Properties predicted by machine learning for possibly hypothetical materials (not calculations).

compound	symmetry	case	functional	direction-averaged phonon thermal conductivity of the isotopically pure crystal at room temperature from the Boltzmann transport equation with r2SCAN [W/(m K)]
PuLiKSe$_{3}$	Cmcm	temperature: 300	ML-r2SCAN+rVV10	1.79